Estimated by a model fitted to DFT

Formula	Symmetry	Case	Functional	Remark	Result
α-Al2O3	R-3c	Ba_Al-Na_i complex	estimated HSE06	-	binding energy of the pair in charge state +2 0.23 eV
zinc-blende InP	-	single F atom replacing P directly beside a vacant P site	ML-HSE06	-	binding energy (positive if they attract) (F_P(+1) + v_P(-1) → F_P–v_P(0)) 0.95 eV
HfZrO4	Pc	substitutional La on the Zr site paired with the Cu_Hf substitutional defect at nearest-neighbour distance, an ordered alloy	surrogate HSE06	shallow levels aren't counted	depth of the +2/+1 level below the CBM 5.12 eV
tetragonal SnO	-	interstitial Mn next to the Si_Sn substitutional defect	estimated HSE06	-	fixed-charge binding energy for Si_Sn(0) + Mn_i(+1) → Si_Sn–Mn_i(+1) 0.5 eV
monoclinic hafnia	P21/c, No. 14	complex of a strontium substitutional on hafnium and a vanadium interstitial	ML-predicted HSE06	-	pairing energy ((Sr_Hf–vanadium_i) (q = -3) from Sr_Hf (q = -2) + vanadium_i (q = -1), > 0 is attractive) -0.02 eV
HfSiO4	I41/amd	Al_Si-As_O complex	ML-HSE06	-	binding energy (positive if they attract) (Al_Si(-1) + As_O(0) → Al_Si–As_O(-1)) 0.06 eV
wurtzite ZnO	-	Hf substituting for Zn paired with a Fe interstitial	ML-predicted HSE06	shallow levels aren't counted	E(+3/+2) − E_VBM 1.41 eV
zinc-blende SiGe	F-43m	As on the Si sublattice immediately neighbouring In at a site normally held by Si, an ordered alloy	ML-estimated HSE06	-	complex binding energy with E_F at mid-gap 0.29 eV
InGaZnO4	P2/m	K interstitial beside a V_Zn vacancy, an ordered alloy	ML-HSE06	-	defect-pair binding energy for v_Zn(-2) + K_i(+1) → v_Zn–K_i(-1) 2.01 eV
WSe2	-	interstitial Ti atom carrying total charge +1, bulk 2H	ML-estimated r2SCAN	-	diffusion barrier 1.64 eV
rutile SnO2	P42/mnm	Ga at a site normally held by Sn paired with a single Be atom replacing Sn at nearest-neighbour distance	ML-predicted HSE06	shallow levels aren't counted	transition level above valence band (0/-1) 1.13 eV
cubic Sc2O3	-	F_O-Y_Sc complex	estimated HSE06	shallow levels aren't counted	-1/-3 level relative to the VBM 5.69 eV